According to ML-r2SCAN+rVV10, SnBe2HfLi4O8 (R-3) has a G of 66 GPa.
At the ML-r2SCAN+rVV10 level, SnTe2O6 (P2_1/c) shows a G of 23 GPa.